Estimated by a model fitted to DFT

{"formula": "Ir3Si(001)/YbIn(110)", "xc": "surrogate r2SCAN+rVV10", "work of separation [J/m²]": 3.7}
{"formula": "PdTe(0001)/V6Si5(011)", "xc": "surrogate r2SCAN+rVV10", "work of separation [J/m²]": 2.9}
{"formula": "Pm-3n Nb3Au(100) on Fm-3m Co(110)", "xc": "surrogate r2SCAN+rVV10", "work of separation [J/m²]": 4.3}
{"formula": "Ge(110)/BiO2(111)", "xc": "surrogate r2SCAN+rVV10", "work of separation [J/m²]": 2.8}
{"formula": "CrB(111)/BiGaO3(100)", "xc": "surrogate r2SCAN+rVV10", "remark": "this method failed a lab check: work of separation", "work of separation [J/m²]": 1.7}
{"formula": "Cmcm ZrSi(001) on Pmn21 Cu2CdSiS4(010)", "xc": "surrogate r2SCAN+rVV10", "remark": "this method failed a lab check: work of separation", "work of separation [J/m²]": 1.3}
{"formula": "hexagonal C(0001)/Cu3AsS4(010)", "xc": "surrogate r2SCAN+rVV10", "remark": "this method failed a lab check: work of separation", "work of separation [J/m²]": 0.3}
{"formula": "Pd(111)/RbO(011)", "xc": "surrogate r2SCAN+rVV10", "remark": "this method failed a lab check: work of separation", "work of separation [J/m²]": 0.7}
{"formula": "I-43d Y2C3(100) on P4/nmm PbBrF(001)", "xc": "surrogate r2SCAN+rVV10", "remark": "this method failed a lab check: work of separation", "work of separation [J/m²]": 1.1}
{"formula": "Pm-3m ScAl3(111) on Pmmn CrSBr(001)", "xc": "surrogate r2SCAN+rVV10", "remark": "this method failed a lab check: work of separation", "work of separation [J/m²]": 0.3}
{"formula": "LaGa2(10-11)/PtTe(0001)", "xc": "surrogate r2SCAN+rVV10", "work of separation [J/m²]": 1.1}
{"formula": "Au(111)/CoSi2(110)", "xc": "surrogate r2SCAN+rVV10", "work of separation [J/m²]": 2.6}
{"formula": "Mg(10-10)/YAg(110)", "xc": "surrogate r2SCAN+rVV10", "work of separation [J/m²]": 2}
{"formula": "Ni(111)/TaS2(0001)", "xc": "surrogate r2SCAN+rVV10", "work of separation [J/m²]": 2.1}
{"formula": "DyCl3(021)/SrTe(100)", "xc": "surrogate r2SCAN+rVV10", "work of separation [J/m²]": 0.3}
{"formula": "I41md TaP(101) on I4/mmm HfH2(112)", "xc": "surrogate r2SCAN+rVV10", "work of separation [J/m²]": 2.8}
{"formula": "ZrRh3(110)/TiB2(0001)", "xc": "surrogate r2SCAN+rVV10", "work of separation [J/m²]": 5.9}
{"formula": "P6222 NbGe2(10-10) on Fd-3m Lu2Ti2O7(110)", "xc": "surrogate r2SCAN+rVV10", "remark": "this method failed a lab check: work of separation", "work of separation [J/m²]": 1.5}
{"formula": "Fd-3m TiW(100) [bcc (100)] on I4/mmm WSi2(001)", "xc": "surrogate r2SCAN+rVV10", "work of separation [J/m²]": 5.4}
{"formula": "Hf3AlN(021)/V3B2(100)", "xc": "surrogate r2SCAN+rVV10", "work of separation [J/m²]": 5.1}
{"formula": "Mg4Ta2O9(0001)/BeO(10-10)", "xc": "surrogate r2SCAN+rVV10", "work of separation [J/m²]": 1.5}
{"formula": "YMg(100)/TaAs(001)", "xc": "surrogate r2SCAN+rVV10", "work of separation [J/m²]": 3.2}
{"formula": "Cs(100)/CuSe2(010)", "xc": "surrogate r2SCAN+rVV10", "work of separation [J/m²]": 1.1}
{"formula": "Pm-3n Nb3Pt(110) on Fm-3m KCl(110)", "xc": "surrogate r2SCAN+rVV10", "remark": "this method failed a lab check: work of separation", "work of separation [J/m²]": 0.7}